InOs/alumina stack, interfacial oxygen 2 nm⁻²; ML-r2SCAN (remark: a learned potential made the glass; this method failed a lab check); effective work function 4.44 eV